Neural-network predictions for possibly hypothetical materials (not first-principles results).

ML-r2SCAN meta-GGA gives an AlAgBa2(0 1 2) slab [P2_1/m] an O adsorption energy (r2SCAN) of -2.6 eV.
an ML model of the study of adsorption in HSE06+D4 (starting from r2SCAN's structures) gives a GaZnLa3S7(10-10) slab [P6_3] a HSE06-D4 adsorption energy of CO of -0.5 eV.
an ML model of the study of adsorption in HSE06 (starting from r2SCAN's structures) predicts that the (210) surface of HfIrGe [Pnma] has a HSE06 adsorption energy of OH of -1.2 eV.
an ML model of the study of adsorption in HSE06 (starting from r2SCAN's structures) predicts that a Mo6In2Cd9Ca3(2 0 -1) slab [P2_1/m] has a HSE06-calculated carbon adsorption energy ΔE_C of 3.2 eV.
ML-r2SCAN meta-GGA predicts that a Mg7La2Ba7(1 1 0) slab [C2/m] has a r2SCAN-calculated adsorption energy E_ads for NH3 of -0.7 eV.
an ML model of the study of adsorption in HSE06 (starting from r2SCAN's structures) predicts that a PdCo(1 5 1) slab [Cmcm] has a HSE06 adsorption energy of CO of -1.5 eV.
ML-RPBE gives a Pt6Ni2Zn4Co3(0 0 1) slab [Fmm2] a RPBE ΔE_ads(*O) of 1.2 eV.
ML-RPBE gives a (1 0 0)-oriented surface of titanium(IV) carbide (TiC) [Fm-3m] a RPBE Ead(CO) of -0.9 eV.
an ML model of the study of adsorption in HSE06 (starting from r2SCAN's structures) gives an In2GeCl8(1 1 0) slab [C2/m] a HSE06-calculated carbon adsorption energy ΔE_C of 4.8 eV.
ML-RPBE predicts that a Zr3O2(0 1 0) slab [Ama2] has a RPBE ΔE_ads(*O) of -2.8 eV.
ML-r2SCAN meta-GGA gives a SnAu2Zn3(11-20) slab [R32] a r2SCAN-calculated adsorption energy E_ads for HCOO of -1.6 eV.
an ML model of the study of adsorption in HSE06 (starting from r2SCAN's structures) predicts that an ordered BaSe0.5S0.5(11-20) slab [R3m] has a HSE06 adsorption energy of OH of 0.6 eV.
an ML model of the study of adsorption in HSE06+D4 (starting from r2SCAN's structures) gives a Zr2ScLiSe6(0001) slab [P-31m] a HSE06-D4 adsorption energy of CO of -0.5 eV.
ML-r2SCAN meta-GGA predicts that a NiSr(02-21) slab [R-3m] has a H adsorption energy (r2SCAN) of -0.7 eV.
ML-RPBE gives a BBi25MnThSe18S3(0 0 1) slab [P1] a RPBE ΔE_ads(*H) of 0.5 eV.
ML-r2SCAN meta-GGA gives an AlRh4Ni3(1 1 0) slab [I4/mmm] a r2SCAN-calculated adsorption energy E_ads for H2O of -0.5 eV.
an ML model of the study of adsorption in HSE06+D4 (starting from r2SCAN's structures) gives an IrNb2Zr(1 1 0) slab [F-43m] a HSE06-D4 adsorption energy of OH of -2.3 eV.
an ML model of the study of adsorption in HSE06+D4 (starting from r2SCAN+rVV10's structures) predicts that an Au3Ag16Sc17Se12(1 0 -1) slab [P2_1] has a HSE06+D4 adsorption energy of oxygen of -1.9 eV.
ML-BEEF-vdW, on RPBE's structures gives the (100) surface of SrIrPdGa2 [I-4m2] an adsorption energy ΔE_H calculated with the BEEF-vdW functional of -0.5 eV.
ML-r2SCAN meta-GGA predicts that a Nb3ScC4(1 0 0) slab [Pm-3m] has a F adsorption energy (r2SCAN) of -1.1 eV.
ML-r2SCAN meta-GGA predicts that a HgAgHf4(2 0 1) slab [P4/mmm] has a H adsorption energy (r2SCAN) of -1.1 eV.
ML-RPBE gives a Co4VGe4(0 0 1) slab [I4/mmm] a RPBE ΔE_ads(*O) of 0.8 eV.
ML-RPBE predicts that a LaYTiSiPt2(2 2 1) slab [Cmm2] has a RPBE ΔE_ads(*H) of -0.7 eV.
ML-RPBE predicts that an IrMnCaSi2(0 0 1) slab [I-4m2] has a RPBE ΔE_ads(*H) of -0.2 eV.